Neural-network predictions (not simulated directly).

a-(Ta$_{2}$O$_{5}$)$_{0.453}$(Ga$_{2}$O$_{3}$)$_{0.197}$(ZrO$_{2}$)$_{0.291}$(Sc$_{2}$O$_{3}$)$_{0.06}$ by ML-r²SCAN+rVV10 (remark: a learned potential made the glass) → elastic modulus 102 GPa
a-Fe$_{22}$Ca$_{7}$Si$_{71}$ (at.%, 2.525 g/cm3) by ML-r²SCAN+rVV10 (remark: a learned potential made the glass) → elastic modulus 139 GPa
a-Nb$_{44}$N$_{56}$ (at.%, 2.151 g/cm3) by ML-r²SCAN+rVV10 (remark: a learned potential made the glass) → elastic modulus 165 GPa
Co$_{69}$Mo$_{9}$P$_{17}$C$_{5}$ metallic glass (at.%) by ML-r2SCAN (remark: a learned potential made the glass; the modulus is about 15% above a fully relaxed glass's) → elastic modulus 168 GPa
a-Bi$_{45}$Hf$_{16}$S$_{39}$ (at.%) by ML-r²SCAN+rVV10 (remark: a learned potential made the glass) → elastic modulus 35.2 GPa
amorphous W71B29 oxynitride with 40% N by ML-r²SCAN+rVV10 (remark: a learned potential made the glass) → elastic modulus 92 GPa
a-(Ta$_{2}$O$_{5}$)$_{0.439}$(HfO$_{2}$)$_{0.417}$(ZrO$_{2}$)$_{0.144}$ by ML-r²SCAN+rVV10 (remark: a learned potential made the glass) → elastic modulus 109 GPa
W$_{84}$Si$_{10}$P$_{6}$ metallic glass (at.%) by ML-r2SCAN (remark: a learned potential made the glass; the modulus is about 15% above a fully relaxed glass's) → elastic modulus 229 GPa
a-Ge$_{52}$Te$_{28}$Se$_{20}$ (at.%) by ML-r²SCAN+rVV10 (remark: a learned potential made the glass) → elastic modulus 31.6 GPa
a-Al$_{0.63}$Sr$_{0.22}$Si$_{0.15}$O$_{0.93}$N$_{0.36}$ by ML-r²SCAN+rVV10 (remark: a learned potential made the glass) → elastic modulus 120 GPa
amorphous Ta89Bi11 oxide by ML-r²SCAN+rVV10 (remark: a learned potential made the glass) → elastic modulus 87 GPa
amorphous Ge58Co24Ti18 oxide by ML-r²SCAN+rVV10 (remark: a learned potential made the glass) → elastic modulus 62 GPa
a-(MgO)$_{0.66}$(GeO$_{2}$)$_{0.34}$ by ML-r²SCAN+rVV10 (remark: a learned potential made the glass) → elastic modulus 109 GPa
amorphous Ge15As6Te79 by ML-r²SCAN+rVV10 (remark: a learned potential made the glass) → elastic modulus 19.1 GPa
a-(ZnO)$_{0.75}$(SnO$_{2}$)$_{0.208}$(Lu$_{2}$O$_{3}$)$_{0.042}$ by ML-r²SCAN+rVV10 (remark: a learned potential made the glass) → elastic modulus 105 GPa
amorphous Si89Ni8B3 oxide by ML-r²SCAN+rVV10 (remark: a learned potential made the glass) → elastic modulus 65 GPa
Fe$_{77}$Si$_{11}$B$_{12}$ metallic glass (at.%) by ML-r2SCAN (remark: a learned potential made the glass; the modulus is about 15% above a fully relaxed glass's) → elastic modulus 163 GPa
amorphous Co47B33Ni20 by ML-r2SCAN (remark: a learned potential made the glass; the modulus is about 15% above a fully relaxed glass's) → elastic modulus 190 GPa
amorphous Sb79Ta21 oxide by ML-r²SCAN+rVV10 (remark: a learned potential made the glass) → elastic modulus 81 GPa
amorphous P66Sr19Al15 oxide by ML-r²SCAN+rVV10 (remark: a learned potential made the glass) → elastic modulus 50.2 GPa
amorphous N93Bi7 oxide by ML-r²SCAN+rVV10 (remark: a learned potential made the glass) → elastic modulus 37.5 GPa
W$_{77}$Al$_{23}$ metallic glass (at.%) by ML-r2SCAN (remark: a learned potential made the glass; the modulus is about 15% above a fully relaxed glass's) → elastic modulus 215 GPa
a-(K$_{2}$O)$_{0.349}$(Al$_{2}$O$_{3}$)$_{0.238}$(SiO$_{2}$)$_{0.413}$ by ML-r²SCAN+rVV10 (remark: a learned potential made the glass) → elastic modulus 43.9 GPa
Fe$_{40}$Co$_{25}$B$_{11}$P$_{24}$ metallic glass (at.%) by ML-r2SCAN (remark: a learned potential made the glass; the modulus is about 15% above a fully relaxed glass's) → elastic modulus 166 GPa
a-Si$_{0.62}$Al$_{0.38}$O$_{1.68}$N$_{0.09}$ by ML-r²SCAN+rVV10 (remark: a learned potential made the glass) → elastic modulus 92 GPa
glassy Sn0.55In0.29La0.16O1.775 by ML-r²SCAN+rVV10 (remark: a learned potential made the glass) → elastic modulus 111 GPa
a-Al$_{30}$Ca$_{8}$C$_{52}$N$_{10}$ (at.%, 2.788 g/cm3) by ML-r²SCAN+rVV10 (remark: a learned potential made the glass) → elastic modulus 235 GPa
a-Y$_{11}$Si$_{47}$O$_{7}$H$_{35}$ (at.%, 1.870 g/cm3) by ML-r²SCAN+rVV10 (remark: a learned potential made the glass) → elastic modulus 58 GPa
a-(In$_{2}$O$_{3}$)$_{0.6}$(SnO$_{2}$)$_{0.24}$(WO$_{3}$)$_{0.16}$ by ML-r²SCAN+rVV10 (remark: a learned potential made the glass) → elastic modulus 103 GPa
a-(Ta$_{2}$O$_{5}$)$_{0.326}$(SiO$_{2}$)$_{0.375}$(GeO$_{2}$)$_{0.236}$(Al$_{2}$O$_{3}$)$_{0.062}$ by ML-r²SCAN+rVV10 (remark: a learned potential made the glass) → elastic modulus 74 GPa
a-NbO$_{1.33}$N$_{0.78}$ by ML-r²SCAN+rVV10 (remark: a learned potential made the glass) → elastic modulus 116 GPa
a-(In$_{2}$O$_{3}$)$_{0.342}$(MgO)$_{0.658}$ by ML-r²SCAN+rVV10 (remark: a learned potential made the glass) → elastic modulus 117 GPa